Surrogate-model predictions

[ML-estimated r2SCAN+rVV10] R-3 MgTiO3(01-12) on Fm-3m NaH(100): interfacial work of separation = 0.59 J m-2
[ML-estimated r2SCAN+rVV10] NbB2 (10-11) deposited on GdAlO3 (001) (remark: this method failed a lab check: work of separation): interfacial work of separation = 1.65 J m-2
[ML-estimated r2SCAN+rVV10] InGaSb2 (100) [zincblende (110)] deposited on Pr2O2Te (103): interfacial work of separation = 0.59 J m-2
[ML-estimated r2SCAN+rVV10] CaF2 (110) deposited on KMgH3 (110): interfacial work of separation = 0.71 J m-2
[ML-estimated r2SCAN+rVV10] LaRh (111) deposited on LaMg (100): interfacial work of separation = 1.96 J m-2
[ML-estimated r2SCAN+rVV10] CoSi (110) deposited on FeAl6 (100): interfacial work of separation = 2.95 J m-2
[ML-estimated r2SCAN+rVV10] Si2N2O (110) deposited on CuCl (110): interfacial work of separation = 0.84 J m-2
[ML-estimated r2SCAN+rVV10] Mo3Ge (100) deposited on TaAs2 (20-1): interfacial work of separation = 3.16 J m-2
[ML-estimated r2SCAN+rVV10] W5Si3 (110) deposited on PdGa (110): interfacial work of separation = 3.6 J m-2
[ML-estimated r2SCAN+rVV10] GdTaO4 (001) deposited on IrF3 (01-12): interfacial work of separation = 1.9 J m-2
[ML-estimated r2SCAN+rVV10] I4/mcm W2B(001) on Pm-3m Sr3SnO(100): interfacial work of separation = 2.3 J m-2
[ML-estimated r2SCAN+rVV10] Pb (100) deposited on tetragonal GeO2 (100) (remark: this method failed a lab check: work of separation): interfacial work of separation = 0.46 J m-2
[ML-estimated r2SCAN+rVV10] KMgF3 (100) deposited on AlP (110): interfacial work of separation = 0.69 J m-2
[ML-estimated r2SCAN+rVV10] Cr3Si (110) deposited on Ag2GeS3 (100) (remark: this method failed a lab check: work of separation): interfacial work of separation = 3.05 J m-2
[ML-estimated r2SCAN+rVV10] I-42d CuGaTe2(110) on F-43m NdPdBi(110): interfacial work of separation = 1.1 J m-2
[ML-estimated r2SCAN+rVV10] P-43m Cu3VSe4(100) on Pm-3m SrTiO3(100): interfacial work of separation = 1 J m-2
[ML-estimated r2SCAN+rVV10] Sr3SiO (010) deposited on KCl (100): interfacial work of separation = 0.36 J m-2
[ML-estimated r2SCAN+rVV10] CoSi2 (110) deposited on SrSe (100) (remark: this method failed a lab check: work of separation): interfacial work of separation = 0.78 J m-2
[ML-estimated r2SCAN+rVV10] LaCd (110) deposited on Pd3Te2 (010): interfacial work of separation = 2.4 J m-2
[ML-estimated r2SCAN+rVV10] Pnma NiSi(001) on Pnma Cr3C(010): interfacial work of separation = 4.74 J m-2
[ML-estimated r2SCAN+rVV10] SnS2 (0001) deposited on Rb2PtS2 (011): interfacial work of separation = 0.42 J m-2
[ML-estimated r2SCAN+rVV10] Pd4S (100) deposited on HoTl (110): interfacial work of separation = 3.51 J m-2
[ML-estimated r2SCAN+rVV10] P-6m2 NbN(10-11) on P63/mmc Sm(0001): interfacial work of separation = 3.08 J m-2
[ML-estimated r2SCAN+rVV10] I4/mcm Pt3Ge(112) on P-4m2 Ga2AsP(112) [zincblende (110)] (remark: this method failed a lab check: work of separation): interfacial work of separation = 2.02 J m-2
[ML-estimated r2SCAN+rVV10] WTe2 (001) deposited on Si2N2O (100) (remark: this method failed a lab check: work of separation): interfacial work of separation = 0.35 J m-2
[ML-estimated r2SCAN+rVV10] film of Na (110) on LiCl (110) (remark: this method failed a lab check: a work of adhesion's change between two substrates): interfacial work of separation = 0.3 J m-2
[ML-estimated r2SCAN+rVV10] film of Mg (0001) on NbC (110) (remark: this method has passed no lab check, and failed one on pairs that react): interfacial work of separation = 2.84 J m-2
[ML-estimated r2SCAN+rVV10] BaTiF6 (11-20) deposited on Ag2GeS3 (100): interfacial work of separation = 0.18 J m-2
[ML-estimated r2SCAN+rVV10] TaRu (110) deposited on tetragonal GeO2 (100) (remark: this method failed a lab check: work of separation): interfacial work of separation = 3.36 J m-2
[ML-estimated r2SCAN+rVV10] LaGa2 (10-12) deposited on V (110): interfacial work of separation = 3.18 J m-2
[ML-estimated r2SCAN+rVV10] Ba(110) on Y2SiO5(001) (X2 oxyorthosilicate structure) (remark: this method failed a lab check: a work of adhesion's change between two substrates): interfacial work of separation = 1.03 J m-2
[ML-estimated r2SCAN+rVV10] CuTe (001) deposited on Sr2PdO3 (101) (remark: this method failed a lab check: work of separation): interfacial work of separation = 0.62 J m-2